Machine-learning estimates, not calculations

[estimated r2SCAN+rVV10] RuIn3 (001) grown on hexagonal CdS (11-20): separation work = 1.45 J/m²
[estimated r2SCAN+rVV10] V3Sb (110) grown on Cu3NbSe4 (110) (remark: this method failed a lab check: work of separation): separation work = 2.96 J/m²
[estimated r2SCAN+rVV10] Y2C (0001) grown on CaGeN2 (101) (remark: this method failed a lab check: work of separation): separation work = 2.11 J/m²
[estimated r2SCAN+rVV10] FeNi (100) grown on CaMoO4 (001) (remark: this method failed a lab check: work of separation): separation work = 1.48 J/m²
[estimated r2SCAN+rVV10] ilmenite-type CaSnO3 (10-14) grown on Li2AgSb (110): separation work = 0.98 J/m²
[estimated r2SCAN+rVV10] I-42d SiO2(110) on Ibam Ba2ZnBi2(010): separation work = 1.76 J/m²
[estimated r2SCAN+rVV10] Sr2TiO4 (001) grown on Sr2Ge (100): separation work = 0.66 J/m²
[estimated r2SCAN+rVV10] BaZnOS (110) grown on BaHBr (001): separation work = 0.65 J/m²
[estimated r2SCAN+rVV10] P42/mnm MoO2(100) on Pnma NiGe(101): separation work = 1.09 J/m²
[estimated r2SCAN+rVV10] Zr5Ge3 (10-10) grown on Hf5Si3 (10-10): separation work = 4.81 J/m²
[estimated r2SCAN+rVV10] I41/amd Sn(100) on P21/m Nb2Se3(10-1): separation work = 0.54 J/m²
[estimated r2SCAN+rVV10] Sr2B2O5 (001) grown on LaTaO4 (100): separation work = 1.86 J/m²
[estimated r2SCAN+rVV10] Pd (100) grown on BeTe (100) (remark: this method failed a lab check: work of separation): separation work = 2.8 J/m²
[estimated r2SCAN+rVV10] NdCd (100) grown on Ta2GaC (0001): separation work = 3.21 J/m²
[estimated r2SCAN+rVV10] AlB2 (10-12) grown on Mo3B2 (201): separation work = 3.71 J/m²
[estimated r2SCAN+rVV10] V3B4 (112) grown on BeO (10-10) (remark: this method failed a lab check: work of separation): separation work = 1.3 J/m²